Surrogate-model predictions

Calculations on Fd-3m ZnCr2O4(100) on Ibam SiSe2(010) with ML-r2SCAN+rVV10 yield a work of separation of 0.73 J/m².
Calculations on Fd-3m LuRh2(100) on Pm-3m TiIr3(110) with ML-r2SCAN+rVV10 yield a work of separation of 4.64 J/m².
Calculations on Pmmn TaNi3(010) on I41/amd GdVO4(110) with ML-r2SCAN+rVV10 (remark: this method failed a lab check: work of separation) yield a work of separation of 1.82 J/m².
With ML-r2SCAN+rVV10, we obtain for P42/n Nb3Si(100) on Cmcm ScGe(001) a work of separation of 2.8 J/m².
Calculations on P63/mmc Ti3Al(0001) on Pm-3m Pd3Sn(111) with ML-r2SCAN+rVV10 yield a work of separation of 4.33 J/m².
Calculations on a Ni (001)/SnO (001) stack with ML-r2SCAN+rVV10 (remark: this method failed a lab check: a work of adhesion's change between two substrates) yield a work of separation of 2.07 J/m².
With ML-r2SCAN+rVV10, we obtain for Pm-3m LaPd3(100) on P4/mmm FeNi(101) a work of separation of 3.34 J/m².
With ML-r2SCAN+rVV10, we obtain for Pm-3m HoRh (110) on top of P-3m1 MgBe2N2 (10-11) (remark: this method failed a lab check: work of separation) a work of separation of 1.33 J/m².
Calculations on Fd-3m MgCu2 (111) on top of P4/mmm Ca3BN3 (110) with ML-r2SCAN+rVV10 (remark: this method failed a lab check: work of separation) yield a work of separation of 1.67 J/m².
Calculations on Fm-3m K2Te (110) on top of Pnma CsPbBr3 (010) with ML-r2SCAN+rVV10 yield a work of separation of 0.57 J/m².
With ML-r2SCAN+rVV10, we obtain for Fm-3m Al (100) on top of P63/mmc TlInS2 (0001) (remark: this method failed a lab check: work of separation) a work of separation of 0.33 J/m².
With ML-r2SCAN+rVV10, we obtain for Fm-3m Co2FeAl(111) on Pnma YF3(101) (remark: this method failed a lab check: work of separation) a work of separation of 0.67 J/m².
Calculations on P-6m2 LiPd(10-11) on Pm-3m RuAl(111) with ML-r2SCAN+rVV10 yield a work of separation of 3.12 J/m².
Calculations on Pnnm PtGe2 (010) on top of P63mc CdS (10-10) with ML-r2SCAN+rVV10 (remark: this method failed a lab check: work of separation) yield a work of separation of 0.78 J/m².
With ML-r2SCAN+rVV10, we obtain for Pnma Fe3C(010) on Pm-3m ScAl3(111) a work of separation of 3.48 J/m².
With ML-r2SCAN+rVV10, we obtain for P-421c Pd4Se (001) on top of Fm-3m Co (100) a work of separation of 3.38 J/m².